Estimates, from a fitted model

Columns: ML-estimated volume per atom [Å³]; ML-estimated compression modulus [GPa]
CaZn0.92Al0.152Mn0.008Si1.92O6 11.15 118
KH5P2C2PbO6 12.26 24.3
ZnAgI3O9 15.32 36.2
YbB2C2 10.11 131
YbBiCa2Sr2O 29.1 43.2
Al2Mg3Ge4O14 10.19 152
K2P 31.6 20.9
NaMn4NbO7 11.78 123
MgCa12C18H4 (Im-3, No. 204) 14.28 68
LaSnSb3Pt 26.1 83
TlPd2Y2 21.9 83
Zn2PH3O6 10.24 59
CsFeO2 18.61 59
TlH2C3S0.2Se0.8 15.24 15.6
H8O2SeS2Br2N4 (P21/c, No. 14) 13.43 13.1
CsZrCl4 30.2 14.6
MnH4I2O8 12.06 32.8
Pr2Zr3Rb6I3Br27 36.0 10.8
NiCaSO 16.00 68
W2KSmO8 13.59 104
CuK2H4 17.30 15.2
SrKAsS4 26.8 22.7
Rh4Ga12Ba3 19.72 74
Mn4CsP3O12 13.76 71
TiH9N7Cl2 10.45 16.5
Cs3Sc6H12S4Br 16.73 39.9
Se6RhBr3 27.2 18.3
Li3P2H7C4O12 10.11 23.8
KGdCr2O8 15.31 49.8
Co2SmGeC 14.00 146
Ga2C15I2N8As 19.85 14.4
HfS1.92Se0.08 22.5 38.7